Surrogate-model predictions for known or invented materials.

Y3Pd12Ga [P4/mmm] | ML-DFT-r2SCAN | energy of formation: -0.76 eV per atom
monoclinic Zn2Cd5Si3Ag6Te16 [#14] | ML-r²SCAN+rVV10 | energy of formation: -0.27 eV per atom
orthorhombic Ba3Pb3Ag4 [#38] | ML-DFT-r2SCAN | energy of formation: -0.41 eV per atom
monoclinic LaAg3Ta [#8] | ML-DFT-r2SCAN | energy of formation: 0.00 eV per atom
rhombohedral LiAgPd2 [#146] | ML-DFT-r2SCAN | energy of formation: -0.24 eV per atom
monoclinic Be2WO5 [#12] | ML-DFT-r2SCAN | energy of formation: -2.53 eV per atom
monoclinic Sc4PSeS2 [#10] | ML-DFT-r2SCAN | energy of formation: -1.98 eV per atom
monoclinic Cr3Pd7 [#12] | ML-DFT-r2SCAN | energy of formation: -0.17 eV per atom